Sr5SnO4(BO3)2 (P21/c, No. 14) by ML-r2SCAN shifted to the HSE06 gap -> ν_d 53.0
BaY2ScBi4 (Cmmm, No. 65) by ML-r2SCAN+rVV10 -> average imaginary part of the interband relative permittivity (800–2500 nm) 14.1